Surrogate-model predictions

estimated r²SCAN gives Zn-vacancy-assisted migration of Zn-site Sn in zinc blende ZnSe (charge state -2) a migration barrier of 1.57 eV. ML-predicted HSE06 gives a defect pair of a Be interstitial and a C substitutional on O in c-In$_2$O$_3$ (remark: shallow levels aren't counted) a trap level E$_t$ − E$_v$ (+4/+6) of 1.51 eV. estimated HSE06 gives Fe on Hf's site next to Nb on Hf's site in monoclinic HfO2 (P21/c) (remark: shallow levels aren't counted) a trap level E$_t$ − E$_v$ (−2/−1) of 4.29 eV. estimated HSE06 predicts that a defect pair of a P substitutional on C and a Be substitutional on C in 3C-SiC has an association energy for $\mathrm{Be_{C}}^{•}$ + $\mathrm{P_{C}}^{•}$ → ($\mathrm{Be_{C}}$-$\mathrm{P_{C}}$)$^{••}$ (positive means attraction) of 0.04 eV. ML-HSE06 predicts that Si on B's site next to Zr on B's site in BN (F-43m) has an association energy for $\mathrm{Si_{B}}^{•}$ + $\mathrm{Zr_{B}}$′ → ($\mathrm{Si_{B}}$-$\mathrm{Zr_{B}}$)$^{×}$ (positive means attraction) of 1.35 eV. estimated HSE06 predicts that a defect pair of interstitial N and an As substitutional on Ga in wurtzite GaN (remark: shallow levels aren't counted) has a trap level E$_t$ − E$_v$ (0/+1) of 2.78 eV. ML-predicted HSE06 gives a defect pair of a S substitutional on O and a La substitutional on Ga in beta-Ga$_2$O$_3$ (#12) an association energy for Fermi energy at the conduction band edge (positive means attraction) of -0.24 eV. ML-estimated HSE06 predicts that a defect pair of a Ni interstitial and a Cu substitutional on In in zinc blende InP has an association energy for Fermi energy at the conduction band edge (positive means attraction) of 0.46 eV. ML-predicted r²SCAN predicts that $\mathrm{Cd_{i}}$ diffusion in bixbyite Y$_2$O$_3$ (charge state 0) has a migration barrier of 0.65 eV. surrogate r²SCAN predicts that $\mathrm{Zr_{i}}$ diffusion in rhombohedral LiTaO$_3$ (charge state +4) has a migration barrier of 3.38 eV. ML-HSE06 gives a defect pair of a F interstitial and an As substitutional on Zr in monoclinic HfZrO$_4$ (#7) (long-range-ordered alloy) an association energy for $\mathrm{As_{Zr}}$′′′ + $\mathrm{F_{i}}$′ → ($\mathrm{As_{Zr}}$-$\mathrm{F_{i}}$)′′′′ (positive means attraction) of 0.18 eV. ML-predicted r²SCAN gives Fe migration by the interstitial mechanism in LaAlO3 (R-3c) (rhombohedral, charge 0) a migration barrier of 1.28 eV. surrogate HSE06 predicts that a defect pair of a Ni interstitial and a H interstitial in alpha-Al$_2$O$_3$ (remark: shallow levels aren't counted) has a trap level E$_t$ − E$_v$ (−1/+1) of 5.6 eV. ML-predicted HSE06 gives $\mathrm{In_{i}}$ diffusion in diamond-cubic Si (charge state 0) a migration barrier of 1.39 eV. estimated HSE06 predicts that Nb on Zr's site next to Zn on Zr's site in monoclinic ZrO2 (P21/c) (remark: shallow levels aren't counted) has a trap level E$_t$ − E$_v$ (−2/−1) of 4.25 eV. estimated r²SCAN gives O-vacancy-assisted migration of O-site I in garnet Y$_3$Al$_5$O$_{12}$ (charge state +3) a migration barrier of 2.44 eV.